single-layer SnS<sub>2</sub> in contact with Ti (0001)
functional: ML-r2SCAN+rVV10 with HSE06 band edges
remark: this method failed a lab check
electron barrier: 1.11 eV

single-layer GaTe in contact with Ta (110)
functional: ML-r2SCAN+rVV10 with HSE06 band edges
remark: this method failed a lab check
electron barrier: 0.71 eV

single-layer MoSe<sub>2</sub> in contact with Mg (0001)
functional: ML-r2SCAN+rVV10 with HSE06 band edges
remark: this method failed a lab check
electron barrier: 0.54 eV

single-layer PtSe<sub>2</sub> in contact with Cd (10-10)
functional: ML-r2SCAN+rVV10 with HSE06 band edges
remark: this method failed a lab check
electron barrier: 0.68 eV

single-layer WSi<sub>2</sub>N<sub>4</sub> in contact with Ru (10-10)
functional: ML-r2SCAN+rVV10 with HSE06 band edges
remark: this method failed a lab check
electron barrier: 0.64 eV

single-layer PtSe<sub>2</sub> in contact with IrTe<sub>2</sub>
functional: ML-r2SCAN+rVV10 with HSE06 band edges
remark: this method failed a lab check
electron barrier: 0.81 eV

single-layer BiOBr in contact with Cr (110)
functional: ML-r2SCAN+rVV10 with HSE06 band edges
remark: this method failed a lab check
electron barrier: -0.58 eV

single-layer BiOI in contact with RuAl (110)
functional: ML-r2SCAN+rVV10 with HSE06 band edges
remark: this method failed a lab check
electron barrier: -0.47 eV

single-layer Bi<sub>2</sub>Te<sub>3</sub> in contact with Au (110)
functional: ML-r2SCAN+rVV10 with HSE06 band edges
remark: this method failed a lab check
electron barrier: -0.67 eV

single-layer HfS<sub>2</sub> in contact with Ta (100)
functional: ML-r2SCAN+rVV10 with HSE06 band edges
remark: this method failed a lab check
electron barrier: 0.52 eV

monolayer SnS2 on Ta2Se
functional: ML-r2SCAN+rVV10 with HSE06 band edges
remark: this method failed a lab check
electron barrier: 0.20 eV

single-layer PtTe<sub>2</sub> in contact with ZrSiSe
functional: ML-r2SCAN+rVV10 with HSE06 band edges
remark: this method failed a lab check
electron barrier: 0.92 eV

single-layer BiOCl in contact with 1T-TaS<sub>2</sub>
functional: ML-r2SCAN+rVV10 with HSE06 band edges
remark: this method failed a lab check
electron barrier: 0.62 eV

single-layer WSe<sub>2</sub> in contact with Cu (111)
functional: ML-r2SCAN+rVV10 with HSE06 band edges
remark: this method failed a lab check
electron barrier: 0.65 eV

single-layer Bi<sub>2</sub>Te<sub>3</sub> in contact with Ta (111)
functional: ML-r2SCAN+rVV10 with HSE06 band edges
remark: this method failed a lab check
electron barrier: -0.59 eV

single-layer WSSe (Se side down) in contact with Mo (111)
functional: ML-r2SCAN+rVV10 with HSE06 band edges
remark: this method failed a lab check
electron barrier: 0.75 eV